* tetragonal AlInP2(112) [zincblende (110)]/cubic ScF3(110) heterointerface: ML-r2SCAN+rVV10 with HSE06 band edges valence band offset ΔE_v (positive if lower in ScF3) 5.8 eV
* cubic HfO2(111)/rhombohedral Th3N4(0001) heterointerface: ML-r2SCAN+rVV10 with HSE06 band edges valence band offset ΔE_v (positive if lower in Th3N4) -2.2 eV
* cubic Lu2O3(110)/cubic SnF3(111) heterointerface: ML-r2SCAN+rVV10 with HSE06 band edges valence band offset ΔE_v (positive if lower in SnF3) 0.0 eV
* R-3c LaAlO3(10-14) on Fm-3m NaI(100): ML-r2SCAN+rVV10 with HSE06 band edges valence band offset ΔE_v (positive if lower in NaI) -1.3 eV
* cubic MnO(100)/cubic PbSe(100) heterointerface: ML-r2SCAN+rVV10 with HSE06 band edges valence band offset ΔE_v (positive if lower in PbSe) -0.6 eV
* rhombohedral Al2O3(0001)/rhombohedral Bi2Se3(0001) heterointerface: ML-r2SCAN+rVV10 with HSE06 band edges valence band offset ΔE_v (positive if lower in Bi2Se3) -1.4 eV
* hexagonal CdS(10-10)/kesterite Cu2ZnSnS4(100) heterointerface: ML-r2SCAN+rVV10 with HSE06 band edges valence band offset ΔE_v (positive if lower in Cu2ZnSnS4) -0.8 eV
* cubic Mg2Ge(110)/cubic ErNiSb(100) heterointerface: ML-r2SCAN+rVV10 with HSE06 band edges (remark: 4f levels left out) valence band offset ΔE_v (positive if lower in ErNiSb) -0.1 eV
* tetragonal SmSF(001)/monoclinic Nb2O5(100) heterointerface: ML-r2SCAN+rVV10 with HSE06 band edges (remark: 4f levels left out) valence band offset ΔE_v (positive if lower in Nb2O5) 1.8 eV
* cubic GaP(110)/trigonal La2O2Se(01-11) heterointerface: ML-r2SCAN+rVV10 with HSE06 band edges valence band offset ΔE_v (positive if lower in La2O2Se) 0.7 eV
* fluorite CaF2(111)/trigonal HfS2(0001) heterointerface: ML-r2SCAN+rVV10 with HSE06 band edges valence band offset ΔE_v (positive if lower in HfS2) -2.7 eV
* rhombohedral Sr2NI(0001)/tetragonal SnO2(100) heterointerface: ML-r2SCAN+rVV10 with HSE06 band edges valence band offset ΔE_v (positive if lower in SnO2) 2.4 eV